Calculated results with some random noise added

With approximate r2SCAN, we obtain for the +3 state of Sb_int in wurtzite BeO (remark: In r2SCAN a form with the displaced host atom further from the guest, or the host further rearranged, lies up to 0.1 eV below the lowest compact form) a hopping barrier for long-range diffusion (in all three dimensions) of 1.86 eV.
With approximate r2SCAN, we obtain for migration of interstitial He in TiO2 (I41/amd) (anatase, charge 0) a diffusion barrier (in all three dimensions) of 0.04 eV.
Calculations on P_int [+3] in LiTaO3 (rhombohedral) with approximate r2SCAN yield a long-range migration barrier (within the (0 0 1) plane) of 4 eV.
With approximate r2SCAN, we obtain for the interstitial Ni atom carrying total charge 0 in zinc-blende ZnS a diffusion barrier (in all three dimensions) of 0.34 eV.
With approximate r2SCAN, we obtain for Sc_Ga bound to a nearest-neighbour Ga vacancy carrying total charge -3 in Ga2O3 (β-phase) (remark: r2SCAN's barrier changed by -0.47 eV from the smaller supercell to the larger, so it may not be converged in the cell's size) a migration barrier (along [0 1 0]) of 1.64 eV.
With approximate HSE06, we obtain for the B interstitial in the +1 charge state in SiGe, ordered as zinc blende (the real alloy is random) a migration barrier (in all three dimensions) of 0.35 eV.
With approximate HSE06, we obtain for Hf migration by the interstitial mechanism in GaN (P63mc) (wurtzite, charge +4) (remark: In r2SCAN a form with the displaced host atom further from the guest, or the host further rearranged, lies up to 0.2 eV below the lowest compact form) a long-range migration barrier (within the (0 0 1) plane) of 1.12 eV.
Calculations on diffusing Sn interstitials, q = 0 in YF3 (orthorhombic) with approximate r2SCAN yield a long-range migration barrier (along [0 1 0]) of 0.29 eV.